Al(111)–single-layer α-In$_{2}$Se$_{3}$ (tetrahedral In down) interface; ML-r2SCAN+rVV10 with HSE06 band edges (remark: this method failed a lab check); electron barrier 0.2 eV
non-crystalline ZrO$_{2}$-SrO-La$_{2}$O$_{3}$-HfO$_{2}$ (molar ratio 85:9.3:3.6:2.1); ML-DFT-r2SCAN (remark: a learned potential made the glass); static dielectric constant 23